Estimates for ideal, clean interfaces

formula  theory  remark  result
Os (0001) on Ta₃N₅ (011) (pseudobrookite structure)  estimated r2SCAN+rVV10  this method failed its lab check  reversible work per unit area to separate the interface into two free surfaces 2.03 J/m^2
hexagonal V₂AlC (0001)/GaSe (0001) [P6₃/mmc]  estimated r2SCAN+rVV10  this method failed a lab check: work of separation  work per unit area to separate the interface into two free surfaces 1.44 J/m^2
hexagonal LaGa₂ (101̄2)/cubic BaZrO₃ (100)  estimated r2SCAN+rVV10  this method failed a lab check: work of separation  work per unit area to separate the interface into two free surfaces 1.82 J/m^2
Pmmn Cu3Sn(100) on P3221 SiO2(10-10)  estimated r2SCAN+rVV10  this method failed a lab check: work of separation  work per unit area to separate the interface into two free surfaces 1.74 J/m^2
hexagonal Zn (0001)/cubic TiIr₃ (111)  estimated r2SCAN+rVV10  -  work per unit area to separate the interface into two free surfaces 3.11 J/m^2
rhombohedral Bi₄Se₃ (0001)/hexagonal Nb₃Te₄ (101̄0)  estimated r2SCAN+rVV10  -  work per unit area to separate the interface into two free surfaces 0.8 J/m^2
hexagonal NiSb (101̄1)/tetragonal SnF₄ (001)  estimated r2SCAN+rVV10  this method failed a lab check: work of separation  work per unit area to separate the interface into two free surfaces 0.59 J/m^2
Ti(0001) on Mo-ended Mo3Si(110) (A15 structure)  estimated r2SCAN+rVV10  this method has passed no lab check, and failed one on pairs that react  reversible work per unit area to separate the interface into two free surfaces 5.19 J/m^2
cubic NiSi₂ (110)/rhombohedral MgTiO₃ (011̄2)  estimated r2SCAN+rVV10  this method failed a lab check: work of separation  work per unit area to separate the interface into two free surfaces 1.03 J/m^2
cubic AcH₂ (111)/cubic InP (111)B  estimated r2SCAN+rVV10  this method failed a lab check: work of separation  work per unit area to separate the interface into two free surfaces 2 J/m^2
cubic Li₃Sb (110)/cubic Na₂S (110)  estimated r2SCAN+rVV10  -  work per unit area to separate the interface into two free surfaces 1.05 J/m^2
tetragonal ZrS (001)/trigonal Ti₆O (0001)  estimated r2SCAN+rVV10  -  work per unit area to separate the interface into two free surfaces 3.04 J/m^2
cubic NiMnSb (110)/tetragonal NdOCl (001)  estimated r2SCAN+rVV10  this method failed a lab check: work of separation  work per unit area to separate the interface into two free surfaces 0.48 J/m^2
tetragonal Hf₃Ge₂ (111)/hexagonal BaAgSb (101̄2)  estimated r2SCAN+rVV10  this method failed a lab check: work of separation  work per unit area to separate the interface into two free surfaces 1.86 J/m^2
cubic Nb₃Pt (100)/cubic KF (100)  estimated r2SCAN+rVV10  this method failed a lab check: work of separation  work per unit area to separate the interface into two free surfaces 0.93 J/m^2
Sr (111) on IrO₂ (100) (rutile structure)  estimated r2SCAN+rVV10  this method has passed no lab check, and failed one on pairs that react  reversible work per unit area to separate the interface into two free surfaces 3.93 J/m^2
hexagonal Ru (101̄0)/tetragonal NbP (001)  estimated r2SCAN+rVV10  -  work per unit area to separate the interface into two free surfaces 5.12 J/m^2
Cu₃Au (111) on SrMoO₃ (110) (cubic perovskite structure)  estimated r2SCAN+rVV10  this method has passed no lab check, and failed one on pairs that react  reversible work per unit area to separate the interface into two free surfaces 1.42 J/m^2
cubic ThTe (110)/cubic Y₂O₃ (110)  estimated r2SCAN+rVV10  this method failed a lab check: work of separation  work per unit area to separate the interface into two free surfaces 1.92 J/m^2
cubic Ca (110)/monoclinic Ta₂O₅ (110)  estimated r2SCAN+rVV10  this method failed a lab check: work of separation  work per unit area to separate the interface into two free surfaces 2.25 J/m^2
hexagonal CrSb (101̄0)/cubic Na₂O (111)  estimated r2SCAN+rVV10  this method failed a lab check: work of separation  work per unit area to separate the interface into two free surfaces 0.43 J/m^2
cubic TaN (100)/hexagonal Ba₄Ta₂O₉ (101̄2)  estimated r2SCAN+rVV10  this method failed a lab check: work of separation  work per unit area to separate the interface into two free surfaces 1.06 J/m^2
cubic YbHg (110)/orthorhombic Sr₂GeSe₄ (010)  estimated r2SCAN+rVV10  this method failed a lab check: work of separation  work per unit area to separate the interface into two free surfaces 1.38 J/m^2
tetragonal CoGa₃ (001)/trigonal CuScS₂ (112̄0)  estimated r2SCAN+rVV10  this method failed a lab check: work of separation  work per unit area to separate the interface into two free surfaces 1.68 J/m^2
tetragonal NbPd₃ (112)/rhombohedral RbTbS₂ (101̄4)  estimated r2SCAN+rVV10  this method failed a lab check: work of separation  work per unit area to separate the interface into two free surfaces 1.39 J/m^2
rhombohedral RbTmS₂ (101̄1)/tetragonal SnO₂ (100)  estimated r2SCAN+rVV10  -  work per unit area to separate the interface into two free surfaces 0.67 J/m^2
Pnma Cr3C2(001) on P63/mmc NiSb(0001)  estimated r2SCAN+rVV10  -  work per unit area to separate the interface into two free surfaces 3.93 J/m^2
hexagonal Hf₂S (101̄0)/cubic V₃Sb (111)  estimated r2SCAN+rVV10  -  work per unit area to separate the interface into two free surfaces 3.16 J/m^2
tetragonal Pd₄S (100)/hexagonal ScB₂ (0001)  estimated r2SCAN+rVV10  -  work per unit area to separate the interface into two free surfaces 4.59 J/m^2
Imma BaAg2(011) on Pm-3m ScAl3(111)  estimated r2SCAN+rVV10  -  work per unit area to separate the interface into two free surfaces 1.47 J/m^2
cubic NdSe (100)/cubic ZnGa₂O₄ (100)  estimated r2SCAN+rVV10  this method failed a lab check: work of separation  work per unit area to separate the interface into two free surfaces 2.5 J/m^2
R-3m PtTe(0001) on Fm-3m Pb(100)  estimated r2SCAN+rVV10  -  work per unit area to separate the interface into two free surfaces 0.76 J/m^2